Estimated by a model fitted to DFT

According to ML-r2SCAN+rVV10, a FePt(001)/WTe2(001) stack has an interface separation energy of 1.44 J m-2. At the ML-r2SCAN+rVV10 level, a Zr(0001)/Sr(0001) stack shows an interface separation energy of 1.84 J m-2. At the ML-r2SCAN+rVV10 level, a Pd13Te3(111)/Zn(0001) stack shows an interface separation energy of 2.95 J m-2. At the ML-r2SCAN+rVV10 level, a CrB(111)/MoP(0001) stack shows an interface separation energy of 5.27 J m-2. According to ML-r2SCAN+rVV10, a hexagonal Co(10-10)/Ni3Si(100) stack has an interface separation energy of 4.59 J m-2. At the ML-r2SCAN+rVV10 level, a Ta2Si(112)/TeO2(101) stack (remark: this method failed a lab check: work of separation) shows an interface separation energy of 3.79 J m-2. At the ML-r2SCAN+rVV10 level, a Zn(10-10)/Ta5Si3(211) stack shows an interface separation energy of 3.12 J m-2. At the ML-r2SCAN+rVV10 level, a FeB(001)/Sr2Ru3O10(10-1) stack shows an interface separation energy of 3.57 J m-2. According to ML-r2SCAN+rVV10, Pm-3n V3Si(111) on P-6m2 WC(11-20) has an interface separation energy of 4.95 J m-2. At the ML-r2SCAN+rVV10 level, a cubic La(100)/WC(11-20) stack shows an interface separation energy of 3.32 J m-2. At the ML-r2SCAN+rVV10 level, a Sc(0001)/TaSi2(0001) stack (remark: this method has passed no lab check, and failed one on pairs that react) shows a work of interfacial separation per unit area of 3.98 J m-2. At the ML-r2SCAN+rVV10 level, an AgAlSe2(101)/cubic CuI(100) stack shows an interface separation energy of 0.41 J m-2. At the ML-r2SCAN+rVV10 level, a Sr2Nb5O9(001)/Cs2Se3(010) stack (remark: this method failed a lab check: work of separation) shows an interface separation energy of 0.79 J m-2. According to ML-r2SCAN+rVV10, a LaZn5(10-10)/Ba2SnO4(001) stack (remark: this method failed a lab check: work of separation) has an interface separation energy of 1.16 J m-2. At the ML-r2SCAN+rVV10 level, a V3Sn(100)/InI(010) stack (remark: this method failed a lab check: work of separation) shows an interface separation energy of 1.43 J m-2. According to ML-r2SCAN+rVV10, a Ta5Si3(211)/Hf(0001) stack has an interface separation energy of 4.07 J m-2. At the ML-r2SCAN+rVV10 level, an YSe(100)/Nd2O2Se(01-11) stack (remark: this method failed a lab check: work of separation) shows an interface separation energy of 1.06 J m-2. According to ML-r2SCAN+rVV10, Pd(001) on PbWO4(001) (scheelite structure) (remark: this method failed a lab check: a work of adhesion's change between two substrates) has a work of interfacial separation per unit area of 0.94 J m-2. At the ML-r2SCAN+rVV10 level, a CdTe(110)/Ag2BaSnS4(001) stack shows an interface separation energy of 0.34 J m-2. At the ML-r2SCAN+rVV10 level, a PaAs(100)/V3Sn(100) stack shows an interface separation energy of 2.39 J m-2. At the ML-r2SCAN+rVV10 level, Cd(0001) on WSi-ended W5Si3(110) (W5Si3 structure) (remark: this method has passed no lab check, and failed one on pairs that react) shows a work of interfacial separation per unit area of 2.34 J m-2. According to ML-r2SCAN+rVV10, a MgRh2O4(111)/CaWO4(101) stack has an interface separation energy of 1.69 J m-2. According to ML-r2SCAN+rVV10, a PtSe2(0001)/RbSmS2(0001) stack (remark: this method failed a lab check: work of separation) has an interface separation energy of 0.26 J m-2. At the ML-r2SCAN+rVV10 level, P4/mmm BaNb4O6(001) on I4/mcm SrS2(001) (remark: this method failed a lab check: work of separation) shows an interface separation energy of 2.03 J m-2. According to ML-r2SCAN+rVV10, P63/m Si3N4(10-10) on Pnna BiNbO4(010) has an interface separation energy of 2.18 J m-2. According to ML-r2SCAN+rVV10, a PrCd(111)/SrF2(111) stack (remark: this method failed a lab check: work of separation) has an interface separation energy of 0.52 J m-2. At the ML-r2SCAN+rVV10 level, a fcc Co(110)/AlTaO4(010) stack (remark: this method failed a lab check: work of separation) shows an interface separation energy of 1.44 J m-2. At the ML-r2SCAN+rVV10 level, a MnPt(110)/NbGa3(101) stack shows an interface separation energy of 3.38 J m-2. According to ML-r2SCAN+rVV10, a RbCaF3(100)/CdTe(100) stack has an interface separation energy of 0.51 J m-2. At the ML-r2SCAN+rVV10 level, a NdCd(111)/HoHg(111) stack shows an interface separation energy of 2.77 J m-2. At the ML-r2SCAN+rVV10 level, I4/mmm Pt2Si(112) on Fm-3m GeTe(100) (remark: this method failed a lab check: work of separation) shows an interface separation energy of 1.38 J m-2. According to ML-r2SCAN+rVV10, a β-W(110)/NaBr(110) stack (remark: this method failed a lab check: work of separation) has an interface separation energy of 0.72 J m-2.